Estimates from a network trained on simulations for possibly hypothetical materials (not calculations)

KGaTi2O6 (C2/c, monoclinic) by ML-r2SCAN+rVV10 => electron effective mass m* 5.5 m_0